Surrogate-model predictions for possibly hypothetical materials:

Task: estimate the ML-HSE06 result for zirconium-site aluminum (Al(Zr)) in Zr₃O₃N₂ in Cm (remark: further charges may be stable).
Answer: transition level above valence band (0/-1) 0.44 eV

Q: What does ML-r2SCAN+rVV10 give for SnTe2S6 in C2/m?
A: The estimated band gap is 0.86 eV.

Task: estimate the ML-r²SCAN result for TaTi₂MnFe₂Ru₄ in Cmcm.
Answer: formation energy -0.43 eV/atom

Q: What does ML-r²SCAN give for Si and Zn on each other's sites in Er3Zn4Si4 in Immm (charge: 0)?
A: The energy to exchange two nearby atoms is 0.12 eV.

Q: What does ML-r2SCANh give for Li6Al4InGa3O15 in P-1?
A: The estimated band gap is 5.41 eV.

Task: estimate the ML-r2SCAN+rVV10 result for Tl(0001) on Al2O3(01−12) (corundum structure) (remark: this method failed a lab check).
Answer: work of separation 0.53 J/m²

Q: What does ML-r²SCAN give for Cs₄Zn₂Sn₂Ge₃Os₂ in Cmcm?
A: The formation energy is -0.11 eV/atom.

Q: What does ML-r²SCAN give for YRhPdGe₂ in I-4m2?
A: The formation energy is -0.85 eV/atom.

Q: What does ML-r2SCAN+rVV10 give for KTl₂SbO₄ in Pmn2₁?
A: The hole mass is 1.12 m_e.

Task: estimate the ML-r2SCAN+rVV10 result for amorphous Si12Sb3Se71Te14 (remark: a learned potential made the glass).
Answer: formation energy -0.10 eV/atom

Q: What does ML-HSE06 with spin–orbit coupling give for the junction between GaSb and GaAs₀.₃₁₂₅Sb₀.₆₈₇₅, coherently strained to (001)-oriented In₀.₅Al₀.₅As (remark: this method failed a lab check)?
A: The hole barrier from the first layer into the second is 0.27 eV.

Task: estimate the ML-HSE06 result for Ag₂PbF₆ in P-31m.
Answer: estimated band gap 1.08 eV

Q: What does ML-r²SCAN give for CrY in contact with a-SiO₂ (remark: a learned potential made the glass; this method failed a lab check)?
A: The effective work function is 3.19 eV.

Q: What does ML-r2SCAN+rVV10 give for KNbO₃(010) on a cubic SrZrO₃(100) substrate (remark: this method failed a lab check)?
A: The work of separation is 1.24 J/m².

Task: estimate the ML-r2SCAN+rVV10 result for SnGeOF2 in C2/m (at 300 K).
Answer: isotopically pure lattice thermal conductivity 1.55 W/(m K)

Q: What does ML-HSE06 with spin–orbit coupling give for the junction between In₀.₆₂₅Al₀.₃₇₅As₀.₆₈₇₅P₀.₃₁₂₅ and In₀.₇₅Ga₀.₂₅P, coherently strained to (001)-oriented GaAs (remark: this method failed a lab check)?
A: The hole barrier from the first layer into the second is 0.25 eV.

Q: What does ML-r²SCAN give for Ca₃Mg₃Zn₈ in Immm?
A: The plasma frequency is 4.62 eV.

Q: What does ML-r2SCAN+rVV10 give for monolayer HfSe2 on PtTe?
A: The unrelaxed work of separation is 0.29 J/m².

Task: estimate the ML-r2SCAN+rVV10 with HSE06 band edges result for RuAl(110) in contact with YVO₄(100) (zircon type).
Answer: electron barrier 0.41 eV

Q: What does ML-HSE06 give for oxygen-site nitrogen (N(O)) in Au₂O₃ in Fdd2 (remark: further charges may be stable)?
A: The transition level above valence band (0/-1) is 2.04 eV.

Task: estimate the ML-r²SCAN result for a neutral germanium-site vacancy (V(Ge)) in Li₇Ag₆GeSeO₁₀ in P4/n (Ge-rich limit).
Answer: formation energy 7.53 eV

Task: estimate the ML-r²SCAN result for RbGd(SO₄)₂·H₂O in P2₁/c.
Answer: bulk modulus 38.7 GPa

Q: What does ML-r2SCAN+rVV10 give for Fm-3m NiO(100) on I4/mmm Sr3Ti2O7(001) (remark: this method failed a lab check)?
A: The work of separation is 1.22 J/m².

Task: estimate the ML-r2SCAN+rVV10 result for the Al(100)/ML SnS₂ contact.
Answer: unrelaxed work of separation 7.55 J/m²